Estimated by a model fitted to DFT

Within ML-estimated r2SCAN+rVV10, cubic Fe<sub>4</sub>N(100) on top of cubic TbHg(111) is found to have a W<sub>sep</sub> of 3.26 J m-2.
Al(111) on WO2(100) (tugarinovite structure) was studied in ML-estimated r2SCAN+rVV10 (remark: this method has passed no lab check, and failed one on pairs that react), where its W<sub>sep</sub> equals 1.7 J m-2.
Within ML-estimated r2SCAN+rVV10, chalcopyrite CaGeN<sub>2</sub>(110) on top of tetragonal CuGaSe<sub>2</sub>(101) is found to have a W<sub>sep</sub> of 1 J m-2.
I41/amd Mo2N(100) on P6/mmm TaB2(10-11) was studied in ML-estimated r2SCAN+rVV10, where its W<sub>sep</sub> equals 3.1 J m-2.